Machine-learning estimates, not calculations

Within ML-r2SCAN+rVV10, Cu2CdGeTe4 (001) grown on SrTiO3 (100) is found to have a work of separation of 0.63 J/m².
Within ML-r2SCAN+rVV10, NdHg (111) grown on Hf2Si (001) is found to have a work of separation of 2.69 J/m².
ZrSi2 (010) grown on BaSnF6 (10-10) was studied in ML-r2SCAN+rVV10 (remark: this method failed a lab check: work of separation), where its work of separation equals 2.24 J/m².
Within ML-r2SCAN+rVV10, Immm V3B4(001) on P63/mmc Er(10-10) is found to have a work of separation of 3.52 J/m².
CoSi2 (110) grown on NbB (010) was studied in ML-r2SCAN+rVV10, where its work of separation equals 4.33 J/m².
Co2AlSi2 (11-20) grown on Ge (110) was studied in ML-r2SCAN+rVV10 (remark: this method failed a lab check: work of separation), where its work of separation equals 2.13 J/m².
Within ML-r2SCAN+rVV10, ThP (100) grown on body-centered cubic W (110) is found to have a work of separation of 2.98 J/m².
Pm-3m ScPt3(100) on Pm-3m Ti3InN(100) was studied in ML-r2SCAN+rVV10, where its work of separation equals 4.3 J/m².
Within ML-r2SCAN+rVV10, TiAl-terminated Ti3AlN (001) covered by Rh (001) (remark: this method has passed no lab check, and failed one on pairs that react) is found to have a work of separation of 5.13 J/m².
Pm-3m BaSnO3(110) on R-3c TeO3(01-12) was studied in ML-r2SCAN+rVV10, where its work of separation equals 2.02 J/m².
Ta2C (0001) grown on Zr (0001) was studied in ML-r2SCAN+rVV10, where its work of separation equals 4.79 J/m².
Within ML-r2SCAN+rVV10, ZrTe (10-10) grown on Ba2PdF6 (100) (remark: this method failed a lab check: work of separation) is found to have a work of separation of 0.71 J/m².
Within ML-r2SCAN+rVV10, TiRe (111) grown on AlNbO4 (110) (remark: this method failed a lab check: work of separation) is found to have a work of separation of 2.34 J/m².
ZnF2 (110) covered by Ru (0001) was studied in ML-r2SCAN+rVV10 (remark: this method failed a lab check: a work of adhesion's change between two substrates), where its work of separation equals 0.93 J/m².
Within ML-r2SCAN+rVV10, Mo3Al2C (110) grown on ScNi2 (110) is found to have a work of separation of 4.66 J/m².
Within ML-r2SCAN+rVV10, Fd-3m ZnAl2S4(111) on Fm-3m PbS(111) is found to have a work of separation of 0.88 J/m².